Approximate values from a learned model (not simulated directly):

[ML-r²SCAN+rVV10 shifted to the HSE06 gap] tetragonal CdB₂Te₄ [P4̄2m]: onset of direct absorption at 1 per μm = 2.22 eV
[ML-r²SCAN+U shifted to the HSE06 gap] pyrochlore Y₂Mn₂O₇: onset of direct absorption at 1 per μm = 2.89 eV
[ML-r²SCAN shifted to the HSE06 gap] gamma-barium metaphosphate: onset of direct absorption at 1 per μm = 8.19 eV
[ML-r²SCAN+rVV10 shifted to the HSE06 gap] orthorhombic SrAcLiS₃ [Cmcm]: onset of direct absorption at 1 per μm = 3.69 eV
[ML-r²SCAN shifted to the HSE06 gap] tetragonal SrSnSb₂S₇ [I4̄m2]: onset of direct absorption at 1 per μm = 1.49 eV
[ML-r²SCAN shifted to the HSE06 gap] K6Ge2O7 [P21/c]: onset of direct absorption at 1 per μm = 5.29 eV
[ML-r²SCAN shifted to the HSE06 gap] MgAcAl3O7 [P21]: onset of direct absorption at 1 per μm = 6.17 eV
[ML-r²SCAN+rVV10 shifted to the HSE06 gap] monoclinic C₈H₁₈Sc₂AlO₆ [P2₁]: onset of direct absorption at 1 per μm = 5.47 eV
[ML-r²SCAN+rVV10 shifted to the HSE06 gap] triclinic N₉H₁₃Ga [P1̄]: onset of direct absorption at 1 per μm = 4.16 eV
[ML-r²SCAN+rVV10 shifted to the HSE06 gap] Tl3Gd2BiSe6 [C2/m]: onset of direct absorption at 1 per μm = 2.07 eV
[ML-r²SCAN shifted to the HSE06 gap] orthorhombic SrAgAsO₄ [Cmcm]: onset of direct absorption at 1 per μm = 4.17 eV
[ML-r²SCAN+rVV10 shifted to the HSE06 gap] Rb2SrThS4 [P2/m]: onset of direct absorption at 1 per μm = 3.74 eV